Estimated by a model fitted to DFT

1. L10 NbIr(100) covered by cubic LaSn3(110): ML-predicted r²SCAN+rVV10 work of separation 3.36 J/m2
2. tetragonal AgInSe2(101) covered by orthorhombic TiGe2(111): ML-predicted r²SCAN+rVV10 (remark: this method failed a lab check: work of separation) work of separation 0.73 J/m2
3. hexagonal Mg(10-11) covered by hexagonal Sr(0001): ML-predicted r²SCAN+rVV10 work of separation 1.11 J/m2
4. cubic BaO(100) covered by cubic RbF(100): ML-predicted r²SCAN+rVV10 work of separation 0.67 J/m2